Output of a DFT surrogate (not simulated directly):

tetragonal intermetallic RuRh<sub>2</sub>Au (P4/mmm) / ML-r²SCAN / Drude plasma energy ħΩ_p: 6.6 eV